formula  theory  remark  WF_eff [eV]
LuPt on an amorphous Al<sub>2</sub>O<sub>3</sub> substrate, interfacial oxygen 4.5 nm⁻²  ML-DFT (r2SCAN)  a learned potential made the glass; this method failed a lab check  4.01